ML estimates for real and hypothetical materials (not first-principles results).

[ML-r2SCAN+rVV10 with HSE06 band edges] monolayer BiOBr on Al(110) (remark: this method failed a lab check): n-type SBH = -0.51 eV
[ML-r2SCAN+rVV10 with HSE06 band edges] Ni(100)/single-layer α-In2Se3 (octahedral In down) contact (remark: this method failed a lab check): n-type SBH = 0.02 eV
[ML-r2SCAN+rVV10 with HSE06 band edges] IrO2(110)/single-layer MoS2 contact (remark: this method failed a lab check): n-type SBH = 1.25 eV
[ML-r2SCAN+rVV10 with HSE06 band edges] RuO2(110)/single-layer MoSi2N4 contact (remark: this method failed a lab check): n-type SBH = 1.49 eV
[ML-r2SCAN+rVV10 with HSE06 band edges] graphite/single-layer MoSSe (S side down) contact (remark: this method failed a lab check): n-type SBH = 0.21 eV
[ML-r2SCAN+rVV10 with HSE06 band edges] MoSi2(110)/single-layer HfSe2 contact (remark: this method failed a lab check): n-type SBH = 0.22 eV
[ML-r2SCAN+rVV10 with HSE06 band edges] In(101)/single-layer WS2 contact (remark: this method failed a lab check): n-type SBH = 0.35 eV
[ML-r2SCAN+rVV10 with HSE06 band edges] monolayer phosphorene on RuAl(110) (remark: this method failed a lab check): n-type SBH = 0.43 eV
[ML-r2SCAN+rVV10 with HSE06 band edges] Td-WTe2/single-layer ZrNCl contact (remark: this method failed a lab check): n-type SBH = 0.21 eV
[ML-r2SCAN+rVV10 with HSE06 band edges] WSi2(110)/single-layer MoS2 contact (remark: this method failed a lab check): n-type SBH = 0.50 eV
[ML-r2SCAN+rVV10 with HSE06 band edges] monolayer HfSe2 on TiC(100) (remark: this method failed a lab check): n-type SBH = 0.24 eV
[ML-r2SCAN+rVV10 with HSE06 band edges] Co(0001)/single-layer PbI2 contact (remark: this method failed a lab check): n-type SBH = -0.04 eV
[ML-r2SCAN+rVV10 with HSE06 band edges] Al(110)/single-layer TiS3 contact (remark: this method failed a lab check): n-type SBH = 0.12 eV
[ML-r2SCAN+rVV10 with HSE06 band edges] Au(111)/single-layer SnSe contact (remark: this method failed a lab check): n-type SBH = 1.02 eV
[ML-r2SCAN+rVV10 with HSE06 band edges] IrO2(110)/single-layer ZrS2 contact (remark: this method failed a lab check): n-type SBH = 0.86 eV
[ML-r2SCAN+rVV10 with HSE06 band edges] CoSi2(111)/single-layer BiOI contact (remark: this method failed a lab check): n-type SBH = 0.06 eV
[ML-r2SCAN+rVV10 with HSE06 band edges] Cr(110)/single-layer MoS2 contact (remark: this method failed a lab check): n-type SBH = 0.85 eV
[ML-r2SCAN+rVV10 with HSE06 band edges] Pb(111)/single-layer MoTe2 contact (remark: this method failed a lab check): n-type SBH = 0.44 eV
[ML-r2SCAN+rVV10 with HSE06 band edges] Ni(111)/single-layer MoTe2 contact (remark: this method failed a lab check): n-type SBH = 0.71 eV
[ML-r2SCAN+rVV10 with HSE06 band edges] TiN(100)/single-layer PtSe2 contact (remark: this method failed a lab check): n-type SBH = 0.49 eV
[ML-r2SCAN+rVV10 with HSE06 band edges] monolayer HfSe2 on Pd(100) (remark: this method failed a lab check): n-type SBH = 0.39 eV
[ML-r2SCAN+rVV10 with HSE06 band edges] monolayer arsenene on Cr(100) (remark: this method failed a lab check): n-type SBH = 1.20 eV
[ML-r2SCAN+rVV10 with HSE06 band edges] Mg(10-10)/single-layer SnSe contact (remark: this method failed a lab check): n-type SBH = 0.37 eV
[ML-r2SCAN+rVV10 with HSE06 band edges] monolayer BiOBr on Ta2Se (remark: this method failed a lab check): n-type SBH = -0.41 eV